According to ML-r2SCAN+rVV10, Au(111) on W2B(101) (CuAl2 structure) (remark: this method failed a lab check) has an ideal work of separation of 3.5 J/m².

At the ML-r2SCAN+rVV10 with HSE06 band edges level, Fm-3m Cs2GeF6(111) on P63mc AlN(10-10) shows a valence band offset ΔEv (positive if lower in AlN) of -4.9 eV.

According to an ML model of the study of adsorption in HSE06 (starting from r2SCAN+U's structures), NbPr₂Ni₂(110) (P4/mbm, #127) has a ΔE_ads(NH₃) at the HSE06 level of -0.9 eV.

According to ML-r2SCAN, Y₂Ni₆GaAl₉ (P6/mmm, #191) has a bulk resistivity at room temperature of 14 μΩ cm.

According to ML-r2SCAN+rVV10, melt-quenched amorphous (TeO₂)₀.₅₃(PbO)₀.₄₇ (remark: a learned potential made the glass) has a dens. of 6.9 g cm⁻³.

At the ML-r2SCAN level, Sc₅Cu₄Si₈Ge₂S₅ (P2₁/m, #11) shows a bulk modulus K of 104 GPa.

According to ML-r2SCAN, a dilute solid solution of zirconium in body-centered cubic Mo has a heat of solution with respect to the pure elemental solute of -0.2 eV.

At the ML-r2SCAN level, melt-quenched amorphous Zr₀.₆Hf₀.₄O₀.₇₆₂N₀.₈₂₅ (remark: a learned potential made the glass) shows a static dielectric constant of 28.